# Learned estimates of DFT results (not first-principles results)

## Th2Ti3Si4 (space group P41212)
ML-r²SCAN results
shear modulus: 79 GPa